Surrogate-model predictions

HfO2 [Pca21], As on O's site next to La on Hf's site; surrogate HSE06; binding energy (As$_\text{O}^{•••••••}$ + La$_\text{Hf}$′ -> (As$_\text{O}$–La$_\text{Hf}$)$^{••••••}$, positive means attraction) 1.79 eV
4H-SiC, F$_\text{i}$-Mg$_\text{C}$; ML-HSE06 (remark: shallow levels aren't counted); (1-/1+) CTL above the VBM 1.48 eV
diamond-cubic Ge [Fd-3m], F on Ge's site next to interstitial O; surrogate HSE06; binding energy (F$_\text{Ge}^{×}$ + O$_\text{i}^{×}$ -> (F$_\text{Ge}$–O$_\text{i}$)$^{×}$, positive means attraction) 1.14 eV
beta-Si$_3$N$_4$, Fe$_\text{Si}$-Al$_\text{Si}$; surrogate HSE06; binding energy (Al$_\text{Si}$′ + Fe$_\text{Si}$′ -> (Al$_\text{Si}$–Fe$_\text{Si}$)′′, positive means attraction) -0.58 eV